# Values estimated by a neural network for possibly hypothetical materials (not simulated directly)

According to ML-r²SCAN, crystalline Al3Ta deposited on a-HfO2 (remark: a learned potential made the glass) has an unrelaxed work of separation of 2.14 J m-2.

According to ML-r²SCAN+rVV10 with HSE06 band edges, an In atom occupying a Cd lattice site in Cd2TeSe (space group P-4m2) (in the growth limit that most favours this defect) (remark: further charges may be stable) has an energy of defect formation with the Fermi level at the gap centre of -0.27 eV.

According to ML-PBEsol + SOC, Ca2GaPt2 (space group Immm) has a resistivity ρ at 300 K of 18.7 uOhm cm.

At the ML-r²SCAN+rVV10 with HSE06 band edges level, As(01-12)/monolayer MoSSe (S side down) (remark: this method failed a lab check) shows an E_c − E_F at the interface of 0.28 eV.

According to ML-r²SCAN, Mg3Sc2Al2Au2N8 (space group Cm) has a formation enthalpy of -1.03 eV per atom.

At the ML-HSE06 + SOC level, an In0.125Al0.3125Ga0.5625N/In0.125Al0.625Ga0.25N heterostructure grown on GaN(0001) (remark: this method failed a lab check) shows a ΔE_c (In0.125Al0.625Ga0.25N relative to In0.125Al0.3125Ga0.5625N) of 0.35 eV.

At the ML-r²SCAN+rVV10 with HSE06 band edges level, the Co(0001)/rutile-type TiO2(110) interface shows an E_c − E_F at the interface of 0.46 eV.

At the ML-r²SCAN level, the (001) facet of Co2PdGe2 (space group P4/mbm) shows a WF of 4.58 eV.

According to ML-r²SCAN+D4, a neutral vacancy on the Se sublattice in YInSe3 (space group R3m) (Se-rich limit) has a formation energy of 2.13 eV.

At the ML-r²SCAN+rVV10 with HSE06 band edges level, tetragonal MnO2(110) contacted by cubic Ba3SnO(100) (remark: this method failed a lab check) shows an E_c − E_F at the interface of 0.24 eV.

At the ML-r²SCAN level, the (2-1-12) surface of Ni6Ga2O9 (space group P-31m) shows an ionization potential (IP) of 5.10 eV.

At the ML-r²SCAN+U level, a neutral vacancy on the O sublattice in CaFeO3 (space group R3m) (O-rich limit) shows a formation energy of 0.78 eV.

At the ML-r²SCAN level, the GaAs(100)–CrB interface shows an areal energy density of the interface of 2.32 J m-2.

At the ML-r²SCAN level, Sr2VSbO6 (space group Cmc2_1) shows a conduction-band effective mass of 4.4 mₑ.

At the ML-r²SCAN+rVV10 with HSE06 band edges level, the cubic OsSi(100)/cubic SiC2N4(100) heterojunction shows a ΔE_v (OsSi relative to SiC2N4) of 2.00 eV.

According to ML-PBE0, RbSmSi2O6 (space group Pmc21) has a static dielectric constant κ of 8.0.